Machine-learning estimates, not calculations

Pm-3m LaCd(111) on Pm-3m CuAu3(100) | surrogate r2SCAN+rVV10 | work of separation 3.39 J/m²
hexagonal YCu5(0001) on hexagonal Hf(0001) | surrogate r2SCAN+rVV10 | work of separation 3.78 J/m²
tetragonal In(101) on tetragonal LaSF(001) | surrogate r2SCAN+rVV10 (remark: this method failed a lab check: work of separation) | work of separation 0.55 J/m²
tetragonal In(001) on tetragonal TiAl(101) | surrogate r2SCAN+rVV10 | work of separation 2.06 J/m²
hexagonal Ti(10-10) on hexagonal Si3N4(10-10) | surrogate r2SCAN+rVV10 (remark: this method failed a lab check: work of separation) | work of separation 4.06 J/m²
Pd(111) on Li3PO4(010) (lithiophosphate structure) | surrogate r2SCAN+rVV10 (remark: this method failed a lab check: a work of adhesion's change between two substrates) | work of separation 0.75 J/m²
Fd-3m HfW2(111) on Fm-3m ScAs(100) | surrogate r2SCAN+rVV10 | work of separation 2.99 J/m²
orthorhombic Ru2Si(010) on cubic Au(110) | surrogate r2SCAN+rVV10 | work of separation 2.86 J/m²
orthorhombic Mo2C(101) on cubic PbS(111) | surrogate r2SCAN+rVV10 (remark: this method failed a lab check: work of separation) | work of separation 2.19 J/m²
Fm-3m Ca(111) on P42/mnm SnO2(110) | surrogate r2SCAN+rVV10 (remark: this method failed a lab check: work of separation) | work of separation 3.06 J/m²
Na(110)/SiO2(101) (α-cristobalite structure) interface | surrogate r2SCAN+rVV10 (remark: this method failed a lab check: a work of adhesion's change between two substrates) | work of separation 0.35 J/m²
cubic ScSe(100) on cubic Na3OCl(100) | surrogate r2SCAN+rVV10 (remark: this method failed a lab check: work of separation) | work of separation 1.21 J/m²
tetragonal NbP(103) on cubic Ca3SnO(110) | surrogate r2SCAN+rVV10 (remark: this method failed a lab check: work of separation) | work of separation 1.27 J/m²
cubic FeNi3(110) on hexagonal MnSb(10-10) | surrogate r2SCAN+rVV10 | work of separation 3.07 J/m²
Im-3m Na(110) on I41/amd ZrSiO4(110) | surrogate r2SCAN+rVV10 (remark: this method failed a lab check: work of separation) | work of separation 0.67 J/m²
cubic LuPd(110) on orthorhombic LaScO3(001) | surrogate r2SCAN+rVV10 (remark: this method failed a lab check: work of separation) | work of separation 2.32 J/m²